Estimates for ideal, clean interfaces

Ti3O(0001) on top of Ni3Ge(110)
functional: ML-predicted r²SCAN+rVV10
interfacial work of separation: 5.5 J/m^2

Al3Sc(111) on MgB2(10−11) (aluminium diboride structure)
functional: ML-predicted r²SCAN+rVV10
remark: this method has passed no lab check, and failed one on pairs that react
interfacial work of separation: 2.5 J/m^2

CaIn2P2(0001) on top of PbF2(111)
functional: ML-predicted r²SCAN+rVV10
interfacial work of separation: 0.48 J/m^2

LaSn3(100) on top of CoPt(101)
functional: ML-predicted r²SCAN+rVV10
interfacial work of separation: 2.81 J/m^2

Cu(110) on top of CuS2(110)
functional: ML-predicted r²SCAN+rVV10
interfacial work of separation: 2.06 J/m^2

Pd(110) on top of Ta2C(01-11)
functional: ML-predicted r²SCAN+rVV10
interfacial work of separation: 4.42 J/m^2

Lu(10-11) on top of Re(0001)
functional: ML-predicted r²SCAN+rVV10
interfacial work of separation: 3.87 J/m^2

SrTl(100) on top of Ni2Ge(100)
functional: ML-predicted r²SCAN+rVV10
interfacial work of separation: 2.02 J/m^2

YCu5(11-21) on top of CuCrO2(11-20)
functional: ML-predicted r²SCAN+rVV10
remark: this method failed a lab check: work of separation
interfacial work of separation: 2.22 J/m^2

Pbcn FeAl3Si2(110) on R-3c TeO3(0001)
functional: ML-predicted r²SCAN+rVV10
remark: this method failed a lab check: work of separation
interfacial work of separation: 5.51 J/m^2

PdTe2(0001) on top of Re(0001)
functional: ML-predicted r²SCAN+rVV10
interfacial work of separation: 2.3 J/m^2

Au(100) on top of Pt(100)
functional: ML-predicted r²SCAN+rVV10
interfacial work of separation: 3.37 J/m^2